Estimates for ideal, clean interfaces

We ran surrogate r2SCAN+rVV10 on Ag<sub>3</sub>Sn (021) deposited on NbB (001) and found that its work of separation (WoS) is 2.59 J m⁻².
When CoSi (100) deposited on Y<sub>5</sub>Ge<sub>3</sub> (10-10) is calculated with surrogate r2SCAN+rVV10, the work of separation (WoS) is 2.87 J m⁻².
We ran surrogate r2SCAN+rVV10 on AlF<sub>3</sub> (10-14) deposited on SrF<sub>2</sub> (110) and found that its work of separation (WoS) is 0.58 J m⁻².
When PtTe<sub>2</sub> (0001) deposited on K<sub>2</sub>PdCl<sub>6</sub> (111) is calculated with surrogate r2SCAN+rVV10 (remark: this method failed a lab check: work of separation), the work of separation (WoS) is 0.36 J m⁻².
We ran surrogate r2SCAN+rVV10 on Ga (001) deposited on CuAl<sub>2</sub> (101) and found that its work of separation (WoS) is 1.66 J m⁻².
When PbS (111) deposited on Cs<sub>2</sub>HgO<sub>2</sub> (001) is calculated with surrogate r2SCAN+rVV10, the work of separation (WoS) is 0.42 J m⁻².
We ran surrogate r2SCAN+rVV10 on Pb (111) on top of Ta-terminated TaN (10−12) (tungsten carbide type) (remark: this method has passed no lab check, and failed one on pairs that react) and found that its interfacial cleavage energy is 2.49 J m⁻².
When Sb (0001) on top of FeB-type TiSi (001) is calculated with surrogate r2SCAN+rVV10 (remark: this method has passed no lab check, and failed one on pairs that react), the interfacial cleavage energy is 1.02 J m⁻².
When P3121 Te(10-10) on R-3m Al4C3(0001) is calculated with surrogate r2SCAN+rVV10, the work of separation (WoS) is 0.43 J m⁻².
When Cr (110) on top of Sr-terminated orthorhombic perovskite-type SrSnO<sub>3</sub> (010) is calculated with surrogate r2SCAN+rVV10 (remark: this method failed a lab check: a work of adhesion's change between two substrates), the interfacial cleavage energy is 1.43 J m⁻².
When Ca<sub>2</sub>PI (0001) deposited on Te (10-10) is calculated with surrogate r2SCAN+rVV10, the work of separation (WoS) is 0.16 J m⁻².
When AlO<sub>2</sub>H (100) deposited on BeO (11-20) is calculated with surrogate r2SCAN+rVV10, the work of separation (WoS) is 0.46 J m⁻².
When BaZrO<sub>3</sub> (110) deposited on rhombohedral CuAlO<sub>2</sub> (01-12) is calculated with surrogate r2SCAN+rVV10, the work of separation (WoS) is 1.5 J m⁻².
When Rb<sub>2</sub>Se (110) deposited on Bi<sub>2</sub>O<sub>2</sub>Se (103) is calculated with surrogate r2SCAN+rVV10, the work of separation (WoS) is 0.55 J m⁻².
We ran surrogate r2SCAN+rVV10 on Fm-3m Th(111) on Cmcm V2B3(010) and found that its work of separation (WoS) is 3.66 J m⁻².
When Mg<sub>2</sub>SiO<sub>4</sub> (100) deposited on BeO (11-20) is calculated with surrogate r2SCAN+rVV10, the work of separation (WoS) is 0.93 J m⁻².
When Cr (100) deposited on YGe<sub>3</sub> (001) is calculated with surrogate r2SCAN+rVV10, the work of separation (WoS) is 2.69 J m⁻².
When P-3m1 SnS2(0001) on F-43m GaN(100) is calculated with surrogate r2SCAN+rVV10, the work of separation (WoS) is 1.95 J m⁻².
We ran surrogate r2SCAN+rVV10 on Ti<sub>3</sub>AlC (111) deposited on V<sub>3</sub>B<sub>4</sub> (001) and found that its work of separation (WoS) is 5.14 J m⁻².
We ran surrogate r2SCAN+rVV10 on Im-3m Na(100) on P63/mmc Ru2B3(10-10) and found that its work of separation (WoS) is 1.57 J m⁻².
We ran surrogate r2SCAN+rVV10 on ScSb (100) deposited on ZrN (100) and found that its work of separation (WoS) is 1.28 J m⁻².
We ran surrogate r2SCAN+rVV10 on Pt(001) on Ga2O3(0001) (corundum structure) (remark: this method failed a lab check: a work of adhesion's change between two substrates) and found that its interfacial cleavage energy is 1.34 J m⁻².
We ran surrogate r2SCAN+rVV10 on Ru<sub>7</sub>B<sub>3</sub> (0001) deposited on K<sub>2</sub>O (111) (remark: this method failed a lab check: work of separation) and found that its work of separation (WoS) is 0.84 J m⁻².
When Ti<sub>3</sub>InN (100) deposited on SrAg<sub>5</sub> (0001) is calculated with surrogate r2SCAN+rVV10, the work of separation (WoS) is 2.08 J m⁻².